A fitted model's guesses for known or invented materials (not calculations).

When Ir(001)/NiSi(111) is calculated with ML-r2SCAN+rVV10 (remark: this method failed a lab check), the work of separation is 4.88 J/m².
We ran ML-r²SCAN on the Ag host with Y solute at T = 900 K and found that its free energy of segregation to grain boundaries is -0.36 eV.
We ran ML-r²SCAN on Sc₈FeBi₂ (Immm, orthorhombic) and found that its bulk modulus is 64 GPa.
When Zn₃MnSe₄ (I4̄2m, tetragonal) is calculated with ML-r²SCAN, the electron effective mass is 0.173 m_e.
We ran ML-HSE on SrPt₂GaGe (P4/nmm, tetragonal) and found that its estimated band gap is 0.00 eV.
We ran ML-r2SCAN+rVV10 on the (01-12) surface of YAlSiTe (P-3m1) and found that its work function is 4.37 eV.
We ran ML-HSE on SrZn(CO₃)₂ (R3̄, rhombohedral) and found that its formation energy is -1.91 eV/atom.
When C3H (R-3m) is calculated with ML-r2SCAN+rVV10, the estimated band gap is 2.41 eV.